PtP2 (space group P21/c), C on P's site by ML-r²SCAN with HSE06 band edges (remark: further charges may be stable) → (-1/0) defect level above the top of the valence band 0.00 eV
Ba1 Ge3 Hf1 O9 (space group P-6c2, no. 188), K atom occupying a Ba lattice site (K_{Ba}) by ML-r²SCAN with HSE06 band edges (remark: further charges may be stable) → (-1/0) defect level above the top of the valence band 1.29 eV
Cs1 O2 Pt1 (space group Cmcm, no. 63), C atom occupying an O lattice site (C_{O}) by ML-DFT-HSE06 (remark: further charges may be stable) → (-1/0) defect level above the top of the valence band 1.35 eV
BaCa2AlO4F (space group I4/mcm), F vacancy by ML-DD-RSH-CAM (remark: further charges may be stable) → (-1/0) defect level above the top of the valence band 6.15 eV
Hf3ZrO8 (space group R-3m), Nb on Zr's site by ML-DFT-HSE06 (remark: further charges may be stable) → (-1/0) defect level above the top of the valence band 4.27 eV
Li7PuCu5O12 (space group Pnma), interstitial Pu by ML-r²SCAN with HSE06 band edges (remark: further charges may be stable) → (-1/0) defect level above the top of the valence band 2.08 eV
La2Zr2O7 (space group C2/m), N on O's site by ML-r²SCAN with HSE06 band edges (remark: further charges may be stable) → (-1/0) defect level above the top of the valence band 2.10 eV
Ag3 S2 Sb1 Se2 (space group C2, no. 5), H at an interstitial site (H_{i}) by ML-DFT-HSE06 (remark: further charges may be stable) → (-1/0) defect level above the top of the valence band 0.95 eV
Al2 Cl2 Ge1 O4 (space group Pnma, no. 62), Se atom occupying a Cl lattice site (Se_{Cl}) by ML-r²SCAN with HSE06 band edges (remark: further charges may be stable) → (-1/0) defect level above the top of the valence band 3.44 eV
Al2 Ga1 N3 (space group Cc, no. 9), C atom occupying a N lattice site (C_{N}) by ML-r²SCAN with HSE06 band edges (remark: further charges may be stable) → (-1/0) defect level above the top of the valence band 1.67 eV
ordered Al2CSe0.5S0.5 (space group I-4, no. 82), Mg atom occupying an Al lattice site (Mg_{Al}) by ML-DD-RSH-CAM (remark: further charges may be stable) → (-1/0) defect level above the top of the valence band 1.11 eV
ordered Mg0.5Zn0.5Se0.5S0.5 (space group P3m1, no. 156), Sc atom occupying a Zn lattice site (Sc_{Zn}) by ML-r²SCAN with HSE06 band edges (remark: further charges may be stable) → (-1/0) defect level above the top of the valence band 3.11 eV
LaOCl (space group P-1), interstitial O by ML-DFT-HSE06 (remark: further charges may be stable) → (-1/0) defect level above the top of the valence band 2.67 eV
NaSmSe2 (space group #166), magnesium at the samarium position by ML-r²SCAN+rVV10 with HSE06 band edges (remark: further charges may be stable; 4f levels left out) → (-1/0) defect level above the top of the valence band 0.33 eV
zinc(II) carbonate (space group R-3c, no. 167), Cu atom occupying a Zn lattice site (Cu_{Zn}) by ML-r²SCAN with HSE06 band edges (remark: further charges may be stable) → (-1/0) defect level above the top of the valence band 3.66 eV
SnGeO4 (space group Cmmm), Al on Ge's site by ML-r²SCAN with HSE06 band edges (remark: further charges may be stable) → (-1/0) defect level above the top of the valence band 0.91 eV